Estimates, from a fitted model

The reference value for the ML-estimated band gap of CsCd4P3 is 0.94 electronvolts.
The reference value for the ML-estimated band gap of Na2SnF6 is 7.32 electronvolts.